Surrogate-model predictions

Task: estimate the estimated HSE06 hybrid DFT result for the arsenic–fluorine complex (As_O–F_O) in baddeleyite-type HfO2 (remark: shallow levels aren't counted).
Answer: (4+/6+) charge transition level above the VBM 1.49 eV